Values estimated by a neural network for known or invented materials (not first-principles results):

crystal	theory	valence offset (film less substrate) [eV]
film of orthorhombic Ba2ZnSb2(110) on orthorhombic YCuS2(001)	ML-r2SCAN+rVV10 with HSE06 band edges	2.25
film of tetragonal ZnGeP2(100) on hexagonal SrP(10-10)	ML-r2SCAN+rVV10 with HSE06 band edges	-0.11